Estimates for ideal, clean interfaces

cubic HoTe(100) on top of tetragonal WB(001) by ML-r2SCAN+rVV10 -> ideal work of separation 2.08 J/m^2